A fitted model's guesses for known or invented materials.

Calculations on RbSr2Ta3O10 in P4/mmm with ML-r²SCAN shifted to the HSE06 gap yield a refractive index at 589 nm (across c) of 1.96.

Calculations on CdPuTeO6 in P-42_1m with ML-r²SCAN+rVV10 shifted to the HSE06 gap yield a refractive index at 589 nm (across c) of 2.15.

Calculations on Dy3BeAsS7 in P6_3 with ML-r²SCAN shifted to the HSE06 gap yield a refractive index at 589 nm (across c) of 2.89.

With ML-r²SCAN shifted to the HSE06 gap + spin-orbit coupling, we obtain for KCaTeBr in R3m a refractive index at 589 nm (across c) of 2.14.

With ML-r²SCAN shifted to the HSE06 gap, we obtain for Na16V16Si3Te8S21 in P3m1 a refractive index at 589 nm (across c) of 3.30.

Calculations on K2GaBr4F in P4/mmm with ML-r²SCAN+rVV10 shifted to the HSE06 gap yield a refractive index at 589 nm (across c) of 1.78.

Calculations on Bi14MoO24 in I4/m with ML-r²SCAN shifted to the HSE06 gap yield a refractive index at 589 nm (across c) of 2.54.

With ML-r²SCAN shifted to the HSE06 gap, we obtain for YSc7Sb8As16 in R-3m a refractive index at 589 nm (across c) of 4.97.

Calculations on Sm(HSiO2)3 in R3m with ML-r²SCAN shifted to the HSE06 gap yield a refractive index at 589 nm (across c) of 1.66.

With ML-r²SCAN+rVV10 shifted to the HSE06 gap, we obtain for RbNaO in R3m a refractive index at 589 nm (across c) of 1.83.

Calculations on Li2PuI6 in P-31m with ML-r²SCAN+rVV10 shifted to the HSE06 gap yield a refractive index at 589 nm (across c) of 2.26.

With ML-r²SCAN+rVV10 shifted to the HSE06 gap, we obtain for Sr5Ca4Bi4Sb4Se2 in P-3m1 a refractive index at 589 nm (across c) of 4.35.